According to ML-r2SCAN+rVV10 with HSE06 band edges, LaRu2(110) [Fd-3m]/La2Pd2O5(110) [P42/m] (remark: this method failed a lab check) has an n-type Schottky barrier of 0.62 eV.